These calculated values have been blurred a little, so none is exact

[approximate HSE06] polar orthorhombic hafnium dioxide (Pca21), Si_Hf–La_Hf center: transition level above valence band (0/-1) = 1.24 eV
[approximate HSE06] diamond cubic Si (Fd-3m), Zn on Si's site next to interstitial Li (remark: at or just beyond a band edge in HSE06): transition level above valence band (+1/0) = -0.34 eV